Machine-learning estimates for known or invented materials (not simulated directly).

Y4CoPd in C2/c, neutral Co vacancy, Co-rich; ML-r2SCAN; formation energy 0.84 eV
Mg10SnHg3Au2S16 in P21/m, neutral S vacancy, S-rich; ML-r2SCAN+rVV10; formation energy 1.21 eV
K2Te5 in #12, neutral K vacancy (V_K), K-rich conditions; ML-r2SCAN+rVV10; formation energy 2.82 eV
RuIr5B4 in #12, neutral B vacancy (V_B), B-rich conditions; ML-r2SCAN; formation energy 0.83 eV
SiB2 in #205, neutral B vacancy (V_B), B-rich conditions; ML-r2SCAN; formation energy 1.89 eV
NbCo2B in #14, neutral Co vacancy (V_Co), Co-rich conditions; ML-r2SCAN; formation energy 1.99 eV
Ca6Sc3CuSiAu8 in #189, neutral Si vacancy (V_Si), Si-rich conditions; ML-r2SCAN; formation energy 1.69 eV
Ti4BC in #12, neutral B vacancy (V_B), B-rich conditions; ML-r2SCAN; formation energy 2.33 eV
CaPd3Ge in #129, neutral Ca vacancy (V_Ca), Ca-rich conditions; ML-r2SCAN; formation energy 3.71 eV
KBiSe2 in R-3m, neutral Se vacancy, Se-rich; ML-r2SCAN+rVV10; formation energy 2.56 eV
WMo2Sn4 in P-1, neutral Mo vacancy, Mo-rich; ML-r2SCAN+rVV10; formation energy 1.76 eV
MnPdTe2 in #160, neutral Pd vacancy (V_Pd), Pd-rich conditions; ML-r2SCAN; formation energy 0.85 eV